Q: What does ML-r2SCAN+U and HSE06 give for CaMnS₂ in P1?
A: The refractive index anisotropy (Δn) is 0.08.

Task: estimate the ML-r2SCAN and r2SCAN+rVV10 result for In₇GaAs₈ in F4̄3m.
Answer: refractive index anisotropy (Δn) 0.00

Task: estimate the ML-HSE06 result for CrF4 in I41md.
Answer: refractive index anisotropy (Δn) 0.05

Task: estimate the ML-HSE06 result for Ca2MgAsSb in Cmc21.
Answer: refractive index anisotropy (Δn) 0.04

Q: What does ML-r2SCAN and r2SCAN+rVV10 give for beryllium sulfide in P6₃mc?
A: The refractive index anisotropy (Δn) is 0.01.

Q: What does ML-r2SCAN+rVV10 and HSE06 give for Mn₂PtO₆ in C2/m?
A: The refractive index anisotropy (Δn) is 1.22.

Q: What does ML-HSE06 give for BaAg₂TiSe₃O in P1?
A: The refractive index anisotropy (Δn) is 0.21.

Q: What does ML-r2SCAN and HSE06 give for SrLaMgSbO₆ in P2₁?
A: The refractive index anisotropy (Δn) is 0.03.

Q: What does ML-r²SCAN give for BaSrLa₄S₈ in P2₁/c?
A: The refractive index anisotropy (Δn) is 0.04.

Task: estimate the ML-HSE06 result for BaCa₂Sb₂ in P3̄m1.
Answer: refractive index anisotropy (Δn) 0.04

Q: What does ML-HSE06 give for PbPaCl₆ in C2/m?
A: The refractive index anisotropy (Δn) is 0.06.

Q: What does ML-r2SCAN, of the electrons alone, at long wavelengths give for Ti₁₅SiO₃₂ in I4̄2m?
A: The refractive index anisotropy (Δn) is 0.10.

Q: What does ML-r2SCAN0, of the electrons alone, at long wavelengths give for SrCaSc₂O₅ in C2/m?
A: The refractive index anisotropy (Δn) is 0.04.

Task: estimate the ML-PBEsol+U result for Mg₂CoO₂F₂ in I4/mmm.
Answer: refractive index anisotropy (Δn) 0.08

Q: What does ML-r2SCAN and r2SCAN+rVV10 give for LiLaSe₂ in R3̄m?
A: The refractive index anisotropy (Δn) is 0.22.

Q: What does ML-r2SCAN+U and HSE06 give for ScTa₃Fe₃WO₁₆ in C2?
A: The refractive index anisotropy (Δn) is 0.11.

Q: What does ML-HSE06 give for NbTlO₄ in Pnna?
A: The refractive index anisotropy (Δn) is 0.11.

Q: What does ML-HSE06 give for germanium monoxide in Pmn2₁?
A: The refractive index anisotropy (Δn) is 0.27.

Task: estimate the ML-HSE06 result for Rb₂TiSn₃O₉ in R3̄c.
Answer: refractive index anisotropy (Δn) 0.09

Task: estimate the ML-HSE06 result for SrCa₂MgPo₄ in Cmcm.
Answer: refractive index anisotropy (Δn) 0.03

Q: What does ML-HSE06, on the structure from r2SCAN+U, of the electrons alone, at long wavelengths give for BaAcNiTaO₆ in Pc?
A: The refractive index anisotropy (Δn) is 0.02.

Task: estimate the ML-HSE06 result for LiCa₄Sc₃N₆ in Im3̄m.
Answer: refractive index anisotropy (Δn) 0.00

Task: estimate the ML-r2SCANh, of the electrons alone, at long wavelengths result for Bi₂SO₆ in Cmce.
Answer: refractive index anisotropy (Δn) 0.06

Task: estimate the ML-r2SCAN+U and HSE06 result for CuAl₂Sb₂(PO₄)₆ in R3̄.
Answer: refractive index anisotropy (Δn) 0.02